These calculated values have been blurred a little, so none is exact

Crystal  Space group  System  Method  Result
monoclinic HfO2  -  interstitial H  approximate HSE06  energy of the +1/-1 transition below the conduction band bottom 1.61 eV
wurtzite GaN  P63mc  1NN complex of F on the N sublattice with Fe substituting for Ga  approximate HSE06  pair binding energy at total charge +2 0.47 eV
θ-Al2O3  -  1NN complex of the Ga-on-Al substitution with N on the O sublattice  approximate HSE06  energy gain upon Ga_Al(0) + N_O(+1) → Ga_Al–N_O(+1) 0.16 eV